# Estimates from a network trained on simulations for possibly hypothetical materials (not simulated directly)

## Mn₉Pd₂₃ (space group No. 123)
ML-r2SCAN results
plasma energy ħω_p: 4.11 eV

## BaSr₃La₄Cu₄N₈ (space group No. 15)
ML-r2SCAN, averaged at 300 K, over all directions results
direction-averaged hole mass: 2.06 mₑ

## Cr₂TaTe₆ (space group No. 2)
ML-r2SCAN results
estimated energy band gap: 0.00 eV

## Sc₄NiCuSi₆ (space group No. 42)
ML-r2SCAN results
shear modulus: 74 GPa

## HgNiGa₂ (space group No. 65)
ML-r2SCAN results
shear modulus: 27.7 GPa

## Ca₄La₂As₃O₂ (space group No. 139)
ML-HSE06 results
estimated energy band gap: 0.00 eV

## VN on c-BN(110)
ML-r2SCAN with HSE06 band edges results
remark: this method failed a lab check
Schottky barrier to the conduction band: 3.28 eV

## non-crystalline zirconium calcium oxide (Zr₀.₈₈Ca₀.₁₂O₁.₈₈)
ML-r2SCAN+rVV10 results
remark: a learned potential made the glass
dens.: 5.21 g/cm^3

## Li₆ZnBr₈ (space group No. 225)
ML-r2SCAN+U results
effective mass of holes: 1.82 mₑ

## KIn₅S₈ (space group No. 216), native sulfur interstitial
ML-HSE06 results
remark: further charges may be stable
trap level E_t − E_v (0/+1): 0.74 eV

## RbCaAl₃Si₅O₁₆ (space group No. 2)
ML-r2SCAN results
incompressibility: 59 GPa

## Mo₂Ru₅GaB₂ (space group No. 127), boron diffusion via vacancies, path: the easiest
ML-r2SCAN on a learned potential's paths results
migration barrier: 3.01 eV

## VFeSb (110)/c-BN (110)
ML-r2SCAN+rVV10 with HSE06 band edges results
VBM of VFeSb relative to BN: 2.06 eV

## Zn2O(NO3)2 (space group Pa-3), (201) surface
ML-r2SCAN results
ionization energy: 7.25 eV

## HfO₂ (space group No. 14), nitrogen substituting for oxygen, growth conditions most conducive to defect formation
ML-r2SCAN with HSE06 band edges results
remark: further charges may be stable
defect formation enthalpy with the Fermi energy at midgap: 1.30 eV

## molybdenum disilicide/zinc oxide (0001) Schottky contact
ML-r2SCAN results
specific interfacial energy: -0.41 J m⁻²

## sodium (110) coating on TiAl-ended Ti₃AlC (001) (antiperovskite type)
ML-r2SCAN+rVV10 results
remark: this method failed a lab check
separation work: 0.99 J m⁻²

## PdSi₂Sb₃ (space group No. 8)
ML-r2SCAN results
formation enthalpy: -0.04 eV per atom

## non-crystalline LaSiON (20.4 at.% La, 19.6 at.% Si, 40.8 at.% O and 19.2 at.% N)
ML-HSE06 results
remark: a learned potential made the glass
estimated bandgap with tail states: 4.12 eV

## AgCu₂AsO₄ (space group No. 1)
ML-r2SCAN results
electron-phonon resistivity at 300 K: 66 uOhm cm

## crystalline HfNbN₂/amorphous silica interface
ML-r2SCAN results
remark: a learned potential made the glass; this method failed a lab check
EWF: 4.70 eV

## TaSi/amorphous zirconia interface, with 4.5 interfacial O atoms per nm²
ML-r2SCAN results
remark: a learned potential made the glass
unrelaxed W_ad: 3.29 J m⁻²

## non-crystalline silicon lanthanum scandium oxide (La/(Si+La+Sc) = 0.28, Sc/(Si+La+Sc) = 0.1)
ML-r2SCAN results
remark: a learned potential made the glass
estimated bandgap with tail states: 4.52 eV

## Ca₂ZnCl₃F₃ (space group No. 2)
ML-r2SCAN results
effective mass of holes: 3.5 mₑ

## orthorhombic SrHfO₃ (space group No. 62), titanium substituting for strontium
ML-r2SCAN with HSE06 band edges results
remark: further charges may be stable
trap level E_t − E_v (0/+1): 4.50 eV

## monolayer indium monoselenide supported on titanium ditelluride
ML-r2SCAN+rVV10 with HSE06 band edges results
remark: this method failed a lab check
Schottky barrier to the conduction band: 0.92 eV

## Ti₃MoN₆ (space group No. 36), T/K = 300
ML-r2SCAN results
k_L (no isotope scattering): 4.7 W/mK

## NbPd₆Ag (space group No. 10)
ML-r2SCAN results
electron-phonon resistivity at 300 K: 18.7 uOhm cm

## crystalline Ti3AlN4 on amorphous Al2O3
ML-r2SCAN results
remark: a learned potential made the glass
unrelaxed W_ad: 1.45 J m⁻²

## YFe2B2Sn (space group I4/mmm), (110) surface
ML-r2SCAN results
WF: 4.01 eV

## AuBiSbS₄ (space group No. 74)
ML-r2SCAN+rVV10 results
incompressibility: 64 GPa

## GaVOMn2 (space group C2/m), (001) surface
ML-r2SCAN results
WF: 4.06 eV